Surrogate-model predictions

According to ML-estimated HSE, the C_i–H_i complex in o-HfO2 [Pca21] has an Eb (C_i⁴⁺ + H_i⁺ ⇌ (C_i-H_i)⁵⁺, positive if bound) of -0.42 eV. According to ML-HSE, O on Ge's site next to Sb on Ge's site in diamond-cubic Ge [Fd-3m] (remark: shallow levels aren't counted) has a transition level (+/-) above Ev of 0.51 eV. At the ML-estimated HSE level, the Si_O–Y_In complex in bixbyite In2O3 shows an Eb (Si_O⁴⁺ + Y_In⁰ ⇌ (Si_O-Y_In)⁴⁺, positive if bound) of 0.19 eV. At the ML-HSE level, the B_Mg–Nb_Mg complex in rock-salt MgO (remark: shallow levels aren't counted) shows a transition level (4+/3+) above Ev of 2.34 eV.